Estimates, from a fitted model

For each compound: ML-estimated thermal conductivity [W/(m K)]; ML-estimated Debye temperature [K]; ML-estimated mean atomic volume [Å³]; ML-estimated polycrystalline bulk modulus [gigapascals]; ML-estimated shear modulus [GPa]
NaInGe3O8: 3.08 410 12.74 88 39.2
In2Ru [Fddd]: 4.37 310 18.64 129 63
Co3Sn2S6: 2.53 320 17.80 63 37.0
Li2PdI4: 1.09 130 32.7 13.8 6.8
K2ZrTeO6: 6.4 600 13.11 149 99
GdHO2: 2.90 370 11.40 104 47.0
RbY(WO4)2: 2.81 320 13.50 107 38.6
NiInTe: 17.9 220 21.0 64 30.7
Zn0.84Ba0.04Mg0.12Se0.8S0.2: 2.15 270 22.9 62 25.7
Cs0.5Na0.5SbTe2: 0.452 140 36.4 20.4 11.0
NaAg3Se2: 0.356 170 21.9 43.2 13.4
Rb5Sn5Pd2Cl3F16: 0.65 190 20.4 20.2 11.6
Ti2MnO5: 3.70 580 11.51 166 67
Er2Yb2Lu2Si6S21: 1.54 280 22.4 56 25.1
BAs0.85Sb0.15 [F-43m]: 290 610 14.19 140 121
MnAs4: 3.96 380 18.62 84 65
Sn0.98Si0.02Se2: 4.61 180 25.9 32.5 18.4
AgNb0.6O3Ta0.4 [Pbcm]: 1.62 360 12.19 145 65
Ag1.99Te0.9S0.1: 0.240 140 22.7 58 12.8
BClO: 5.2 240 18.66 10.4 8.2
NaAl2AgSe4: 0.81 200 25.0 42.5 13.5
NaLuNbRuO6: 2.21 420 11.47 159 64
BeAl1.99Fe0.01O4: 31.3 1000 8.11 246 161
Yb3Fe5O12: 5.2 480 11.75 155 67